Q: What does ML-r2SCAN give for a neutral O vacancy in Sr$_{2}$La$_{6}$GaSn$_{3}$O$_{6}$ (space group No. 139) (O-rich conditions)?
A: The formation energy is 6.47 eV.

Task: estimate the ML-r2SCAN result for a neutral Ag vacancy in Ag$_{2}$BeSnS$_{4}$ (space group No. 31) (Ag-rich conditions).
Answer: formation energy 0.81 eV

Q: What does ML-r2SCAN give for a neutral Si vacancy in Ir$_{3}$Si$_{4}$ (space group No. 62) (Si-rich conditions)?
A: The formation energy is 1.67 eV.

Task: estimate the ML-r2SCAN result for a neutral Te vacancy in LiMnTe$_{2}$ (space group No. 227) (Te-rich conditions).
Answer: formation energy 1.13 eV

Q: What does ML-r2SCAN give for a neutral Hf vacancy in Ca$_{3}$HfF$_{10}$ (space group No. 63) (Hf-rich conditions)?
A: The formation energy is 16.49 eV.

Task: estimate the ML-r2SCAN+U result for a neutral Mn vacancy in NiMnSbO$_{6}$ (space group No. 163) (Mn-rich conditions).
Answer: formation energy 8.68 eV

Q: What does ML-r2SCAN+U give for a neutral O vacancy in Mg$_{30}$AlSnO$_{32}$ (space group No. 123) (O-rich conditions)?
A: The formation energy is 5.84 eV.

Q: What does ML-r2SCAN+rVV10 give for a neutral Te vacancy in NaCaSbTe3 (space group Imm2) (Te-rich)?
A: The formation energy is 1.79 eV.

Task: estimate the ML-HSE06+D3 result for a neutral O vacancy in BiAlO3 (space group Ama2) (O-rich).
Answer: formation energy 4.67 eV

Q: What does ML-r2SCAN give for a neutral N vacancy in Zr$_{6}$IrN$_{4}$ (space group No. 63) (N-rich conditions)?
A: The formation energy is 3.65 eV.

Q: What does ML-r2SCAN give for a neutral O vacancy in KBiO$_{2}$ (space group No. 87) (O-rich conditions)?
A: The formation energy is 3.23 eV.

Q: What does ML-r2SCAN give for a neutral In vacancy in Co6MoIn5 (space group Cmmm) (In-rich)?
A: The formation energy is 1.21 eV.